# Learned estimates of DFT results for real and hypothetical materials

We ran ML-r²SCAN+U and HSE06 on CrMoO$_{6}$Ta in P4$_{2}$nm and found that its vibrational frequency with the highest IR intensity is 406 1/cm.

We ran ML-r²SCAN+rVV10 and r²SCAN on CuGaIn$_{2}$S$_{4}$ in I-42m and found that its vibrational frequency with the highest IR intensity is 274 1/cm.

When Ba$_{4}$S$_{10}$Zr$_{3}$ in I4/mmm is calculated with ML-r²SCAN+rVV10 and r²SCAN, the vibrational frequency with the highest IR intensity is 203 1/cm.

When C$_{2}$CaGa$_{2}$ in P-3m1 is calculated with ML-r²SCAN, the vibrational frequency with the highest IR intensity is 527 1/cm.

We ran ML-r²SCAN+rVV10 and r²SCAN on Al$_{5}$As$_{3}$S$_{3}$ in Pmm2 and found that its vibrational frequency with the highest IR intensity is 413 1/cm.

When NaCoGeO4 in P21/m is calculated with ML-r²SCAN, the vibrational frequency with the highest IR intensity is 623 1/cm.

When Ba$_{2}$NpSe$_{6}$ in P4$_{2}$/nmc is calculated with ML-r²SCAN+rVV10 and r²SCAN, the vibrational frequency with the highest IR intensity is 157 1/cm.

When CuIn$_{4}$Mg$_{5}$O$_{18}$S$_{2}$ in P2$_{1}$/c is calculated with ML-r²SCAN and HSE06, the vibrational frequency with the highest IR intensity is 729 1/cm.